ZnGeAsP (Cc, No. 9), substitutional Al on the Ge site by ML-DFT-HSE06 (remark: further charges may be stable) → (0/-1) level relative to the valence band maximum 0.02 eV
Mo5Si (P-3m1), (10-13) surface by ML-DFT-r2SCAN → work function φ 4.23 eV